Rough figures, taken from calculations and perturbed at random.

System: a scandium-on-hafnium substitution (Sc_Hf) in hafnium zirconate (HfZrO₄) (Pc, #7, an ordered alloy); functional: approximate DFT-r2SCAN; transition level above valence band (0/-1): 0.15 eV.
Applied to C2/c Ta2O5(100) on Pca21 HfO2(210), approximate r2SCAN+rVV10 with HSE06 band edges gives the valence offset (film less substrate) as about -0.30 eV.
In the case of SrSi on Ge(001), the hole barrier from approximate r2SCAN with HSE06 band edges is about 0.41 eV.
For vacancy-mediated germanium diffusion on the gallium sublattice in gallium(III) antimonide (GaSb) (-2 charge state), the approximate DFT-r2SCAN migration barrier (in all three dimensions) is 1.96 eV.
Within approximate DFT-r2SCAN, the segregation energy (from the interior of Si0.5Ge0.5) for Zn in place of Ge or Si at the interface of Si0.5Ge0.5 on Si(001) (0.84×10¹⁴ per cm²) (remark: the alloy is an ordered stand-in) comes to about 0.17 eV.
Property: hole barrier from the first layer into the second; system: BaZrO3/BaSnO3 on BaSnO3(001); approximate dielectric-dependent hybrid + spin-orbit coupling value: 0.24 eV.
For reference, the approximate DFT-HSE06 transition level above valence band (+2/0) for Si on Ga's site next to interstitial H in zinc-blende GaAs (F-43m) is about -0.04 eV.
In this work, the metastable transition level below conduction band (-2/-3) for a defect pair of a lanthanum-site vacancy and a nitrogen-on-oxygen substitution (V_La–N_O) in hexagonal lanthanum(III) oxide at the approximate DFT-HSE06 level is about 2.8 eV.
For reference, the approximate DFT-r2SCAN metastable transition level above valence band (0/-1) for a defect pair of tin on a lattice site and phosphorus on a lattice site (Sn_C–P_C) in diamond (carbon) (remark: P_C–Sn_C(-1) may not be converged) is 4.17 eV.
[approximate r2SCAN with hybrid band edges] The hole barrier for the GaN/a-AlGaO₃ interface (remark: a learned potential made the glass) is about 1.37 eV.
Applied to the Si₀.₅Ge₀.₅/Si(111) interface containing Cl interstitials (1.95×10¹⁴ per cm²) (remark: the alloy is an ordered stand-in), approximate DFT-HSE06 gives the segregation energy (from the interior of Si) as about -0.2 eV.
For B for Si in plane 2 (site 4, with 4 Si as neighbours) at a contact of amorphous Pt0.50Si0.50 on Si, sample 2, the shift of the electron barrier at the approximate HSE06 + spin-orbit coupling level of theory is about 0.19 eV.
With exchange and correlation described by approximate DFT-HSE06, the binding energy (positive if they attract) (Fermi level at the valence band's top) for a defect pair of a hydrogen interstitial and a nitrogen-site vacancy (Hᵢ–V_N) in β-trisilicon tetranitride is -0.94 eV.
The approximate DFT-r2SCAN prediction for the migration barrier (along [0 1 0]) of chromium hopping between interstitial positions in θ-aluminium oxide (neutral, unpaired electrons: 4) is 0.3 eV.
For a defect pair of a nitrogen-on-arsenic substitution and a boron-on-gallium substitution (N_As–B_Ga) in gallium monoarsenide (GaAs), the binding energy (positive if they attract) (between neutral defects) expected from approximate DFT-HSE06 is -0.38 eV.
If approximate DFT-r2SCAN is used for vacancy-mediated phosphorus diffusion on the silicon sublattice in 3C-carborundum (neutral, unpaired electrons: 1), the resulting top of the highest hop in which the guest moves is about 4.5 eV.
In the case of a vertical Mo₀.₇₅W₀.₂₅Te₂/PtTe₂ heterostructure of monolayers, the electron barrier from the lower sheet into the upper from approximate r2SCAN+rVV10 with HSE06 band edges is about 0.59 eV.
